ML-r2SCAN+rVV10 gives single-layer arsenene in contact with tantalum (111) a rigid work of separation of 5.83 J m-2.
ML-r2SCAN+rVV10 with HSE06 band edges gives the P21/m zirconium triselenide (001)/Pnma lead chloride (100) heterojunction a VBM of ZrSe3 relative to PbCl2 of 2.34 eV.